Please note that all values here are machine-learned estimates of the indicated method's results, not actual calculations or measurements. Some random noise has been added.

The ML-estimated HSE06 functional places the trapping energy (energy released when the neutral cluster binds one more neutral interstitial) for a monovacancy with four Zn substituted in its first shell in germanium after capturing the H interstitial at 2.6 eV.
Checked the ML-estimated HSE06 neutral binding energy (referenced to the two isolated neutral defects, positive if pairing is favoured) for Cr on the Ge sublattice and Sc occupying one Si site in adjacent positions in the SiGe, ordered as zinc blende (the real alloy is random) lattice and got 1.3 eV.
Question: For the Bi(0001)/Ti2N(111) (anti-rutile structure) junction incorporating a sheet density of 5.5e14 Mg atoms per cm² (remark: this method has passed no lab check, and failed one on pairs that react), what is the relaxed separation work (lower of the values for leaving the impurity on the film or on the substrate) in ML-estimated r2SCAN+rVV10? Answer: 1.6 J/m2.
We report the ML-estimated r2SCAN dopant segregation energy (best interface site relative to the semiconductor interior, negative if the interface is preferred) for the Zn interstitial at the interface of Si(001) with an overlayer of PtGe (remark: an idealized interface) as -2.69 eV.
Our ML-estimated HSE06 estimate of the binding energy for Cu at a site normally held by Hf directly beside a single H interstitial in HfZrO4 (remark: all defects neutral) is 4.39 eV.
Applied to the nearest-neighbour configuration of an interstitial Li atom and the N_O substitutional defect in θ-Al2O3, ML-estimated HSE06 gives the pair binding energy (energy of the isolated neutral defects minus that of the neutral pair) as about 4.17 eV.
With exchange and correlation described by ML-estimated HSE06, the interstitial binding energy (relative to the existing neutral cluster and a distant neutral interstitial, positive if bound) for a vacancy with one Zn on neighbouring lattice sites in silicon after capturing a single Fe interstitial is 2.7 eV.
With the ML-estimated HSE06 functional, the defect binding energy (pair and separate parts all uncharged, positive means bound) for the nearest-neighbour pair of an added Fe atom on top of the layer and an adsorbed Na atom in monolayer MoS2 works out to 1.3 eV.
ML-estimated HSE06 pairwise binding energy for Cu2O with substitutional Pt on the Cu site sitting right next to the H_i defect (remark: all defects neutral): 1.3 eV.
The short answer is that the ML-estimated HSE06 neutral-pair binding energy for Ta at a site normally held by Mo and the Au adatom on neighbouring sites in monolayer MoS2 is about 1.1 eV.
The short answer is that the ML-estimated r2SCAN+rVV10 relaxed interfacial work of separation for Ru(0001) bonded to HfO2(-111) (baddeleyite structure) with 1.1e15 atoms/cm² of S in between (remark: this method failed a lab check: a work of adhesion's change between two substrates) is 0.3 J/m2.
For an interstitial F atom at the plane of contact between PtAl2 and Si(110) (remark: an idealized interface), the segregation energy (best interface site versus semiconductor bulk, negative values favour pile-up) expected from ML-estimated r2SCAN is -1.5 eV.
The ML-estimated HSE06 number for the neutral binding energy (referenced to the two isolated neutral defects, positive if pairing is favoured) of wurtzite ZnO containing the Zn_i defect and Ge at a site normally held by Zn as nearest neighbours is about -0.26 eV.
In the case of Pt(001) bonded to PtCoO2(11-20) (delafossite structure) with 1.3e15 Mg atoms per square centimetre in between (remark: not checked against measurements), the relaxed adhesion energy (work per area to split the interface, minimized over which surface keeps the impurity) from ML-estimated r2SCAN is 2.5 J/m2.
The ML-estimated HSE06 data give the neutral-pair binding energy (positive when the pair is more stable than its separate neutral parts) for substitutional Pd on the Ge site in the first coordination shell of the vanadium interstitial in Ge (Fd-3m) as 2.11 eV.
Here the work of separation (relaxed, with the impurity staying on whichever surface gives the lower energy) for CuAu(101) on Zr-ended ZrB2(0001) (aluminium diboride structure) with F at an areal density of 9.0 nm^-2 where the two meet (remark: not checked against measurements) is given by ML-estimated r2SCAN as about 0.3 J/m².
